# Values estimated by a neural network for possibly hypothetical materials

| compound | functional | remark | Schottky barrier height for electrons [eV] |
|---|---|---|---|
| monolayer WS2 on AuIn2(111) | ML-r²SCAN+rVV10 with HSE06 band edges | this method failed a lab check | 0.56 |
| monolayer Sb2Te3 on Zn(10-10) | ML-r²SCAN+rVV10 with HSE06 band edges | this method failed a lab check | -0.15 |
| ML PdSe$_2$/NiSi$_2$(110) | ML-r²SCAN+rVV10 with HSE06 band edges | this method failed a lab check | 0.96 |
| ML HfS$_2$/NiAl(110) | ML-r²SCAN+rVV10 with HSE06 band edges | this method failed a lab check | 0.31 |
| ML SnSe$_2$/Pt(110) | ML-r²SCAN+rVV10 with HSE06 band edges | this method failed a lab check | 0.12 |
| ML BiOBr/Ni(111) | ML-r²SCAN+rVV10 with HSE06 band edges | this method failed a lab check | -0.49 |
| ML antimonene/TaC(100) | ML-r²SCAN+rVV10 with HSE06 band edges | this method failed a lab check | 0.45 |
| ML phosphorene/TaSe$_2$ | ML-r²SCAN+rVV10 with HSE06 band edges | this method failed a lab check | 1.33 |
| ML Bi$_2$Se$_3$/Pd(100) | ML-r²SCAN+rVV10 with HSE06 band edges | this method failed a lab check | -0.47 |
| ML WSe$_2$/TiSe$_2$ | ML-r²SCAN+rVV10 with HSE06 band edges | this method failed a lab check | 1.80 |
| ML MoS$_2$/Pt(111) | ML-r²SCAN+rVV10 with HSE06 band edges | this method failed a lab check | 0.88 |
| ML α-In$_2$Se$_3$ (octahedral In down)/Os(0001) | ML-r²SCAN+rVV10 with HSE06 band edges | this method failed a lab check | -0.21 |
| ML GeSe/RhTe$_2$ | ML-r²SCAN+rVV10 with HSE06 band edges | this method failed a lab check | 1.54 |
| ML SnS/Ir(100) | ML-r²SCAN+rVV10 with HSE06 band edges | this method failed a lab check | 0.80 |
| ML MoS$_2$/Pt(100) | ML-r²SCAN+rVV10 with HSE06 band edges | this method failed a lab check | 0.91 |
| ML MoSSe (Se side down)/In(001) | ML-r²SCAN+rVV10 with HSE06 band edges | this method failed a lab check | 0.67 |